Estimates, from a fitted model

For each compound: ML-estimated fundamental gap [electron volts]; ML-estimated Debye θ [kelvin]; ML-estimated thermal conductivity λ [W/(cm K)]; ML-estimated melting temperature [K]; ML-estimated bulk modulus B [gigapascals]
lead tin oxide Pb₀.₂₆Sn₀.₇₄O is 1.15 267 0.027 1162 32.6
SrHgSe2 is 1.62 175 0.0064 1176 39.6
PbOI is 2.06 135 0.009 900 37.8
Cd₃OS₂ is 2.06 219 0.053 1489 70
HoV₀.₂₅P₀.₇₅O₄ is 3.89 467 0.047 1852 144
tin platinum sulfide SnPtS₃ is 1.49 222 0.063 1175 42.3
Ba2CuO2Cl2 is 2.08 263 0.026 1334 55
VH₂O₁₁Cl₃ is 3.53 259 0.017 361 14.3
Nd(GaS₂)₃ is 2.67 294 0.011 1354 58
Ir₂Si₃Se₃ is 1.10 337 0.15 1660 142
As4W3Br11N7 is 1.98 141 0.014 491 14.7
Cs2Sn0.97In0.1I5.9 is 1.20 98.5 0.0039 706 10.5
aluminum iridium phosphide Al₀.₀₃Ir₀.₉₇P₂ is 1.01 494 0.27 1867 214
Cd₄Sb₂I₂.₄Br₀.₆ is 1.76 138 0.0055 829 27.3
Sm2HfS5 is 1.53 295 0.014 1905 89
YMgO₁.₉₄S₀.₀₆ is 2.97 608 0.21 2289 142
calcium bismuth selenide CaBiSe₃ is 0.73 190 0.0077 1202 42.2
calcium bismuth oxide Ca₃BiO (No. 221) is 1.02 310 0.047 1889 60
Ba4Sb3S7.6O0.4Cl is 2.13 208 0.0063 1176 31.5
FeO₀.₆N₀.₄ is 0.87 463 0.11 1560 171
HfZnO3 is 5.14 442 0.049 2043 184
HfS₁.₉Te₀.₁ is 1.47 230 0.045 1741 38.5
scandium vanadium yttrium oxide ScV₂YO₈ is 3.51 489 0.066 1957 145
Al₀.₃Ga₀.₆₅As₀.₇P₀.₃₅ is 2.05 371 0.09 1440 78
CsTi0.6W1.4O6 is 3.33 314 0.013 1402 75
HfCN₂ is 2.93 353 0.12 1951 140
Tb₇BSb₂O₁₇ is 4.45 428 0.015 2080 155
K₈GeSb₄ is 0.78 170 0.0076 951 17.1
rubidium gallium telluride RbGaTe₂ is 1.70 146 0.012 1012 17.7
RbBiSeS is 1.11 192 0.0066 1073 37.3
Rb₂SrSiS₄ is 4.04 209 0.009 1287 25.2
LiZn0.85Be0.15As is 1.56 387 0.034 1317 57